ML-r2SCAN+rVV10 with HSE06 band edges predicts that the In(110) [I4/mmm]/YN(100) [Fm3̄m] contact (remark: this method failed a lab check) has an n-type SBH of -0.24 eV.

ML-r2SCAN+rVV10 with HSE06 band edges predicts that C2/m Nb2Se(001) on Pm-3m CsAu(110) (remark: this method failed a lab check) has an n-type SBH of 0.12 eV.

ML-r2SCAN+rVV10 with HSE06 band edges gives the Hf₅Te₄(100) [I4/m]/Ca₃PN(110) [Pm3̄m] contact (remark: this method failed a lab check) an n-type SBH of 1.12 eV.

ML-r2SCAN+rVV10 with HSE06 band edges gives R-3m PdCoO2(01-12) on Fm-3m SrSe(100) (remark: this method failed a lab check) an n-type SBH of 1.80 eV.

ML-r2SCAN+rVV10 with HSE06 band edges gives the Ta₂C(0001) [P3̄m1]/GeTe(111) [Fm3̄m] contact (remark: this method failed a lab check) an n-type SBH of 0.07 eV.

ML-r2SCAN+rVV10 with HSE06 band edges gives the WTe₂(001) [Pmn2₁]/SrO(100) [Fm3̄m] contact (remark: this method failed a lab check) an n-type SBH of 3.79 eV.

ML-r2SCAN+rVV10 with HSE06 band edges gives the ZrGe(010) [Pnma]/SrZrO₃(110) [Pm3̄m] contact (remark: this method failed a lab check) an n-type SBH of 0.79 eV.

ML-r2SCAN+rVV10 with HSE06 band edges predicts that the WSi₂(110) [I4/mmm]/SmSF(001) [P4/nmm] contact (remark: this method failed a lab check; 4f levels left out) has an n-type SBH of -0.16 eV.

ML-r2SCAN+rVV10 with HSE06 band edges gives the CrB(010) [Cmcm]/CaS(100) [Fm3̄m] contact (remark: this method failed a lab check) an n-type SBH of 0.66 eV.

ML-r2SCAN+rVV10 with HSE06 band edges predicts that the MoP(101̄1) [P6̄m2]/Y₂Si₂O₇(110) [C2/m] contact (remark: this method failed a lab check) has an n-type SBH of 2.35 eV.

ML-r2SCAN+rVV10 with HSE06 band edges predicts that Im-3m Fe(110) on P42/mnm GeS2(101), fit 2 (remark: this method failed a lab check) has an n-type SBH of 0.44 eV.

ML-r2SCAN+rVV10 with HSE06 band edges gives the Au(111) [Fm3̄m]/BaIn₂O₄(0001) [P6₃22] contact (remark: this method failed a lab check) an n-type SBH of 0.99 eV.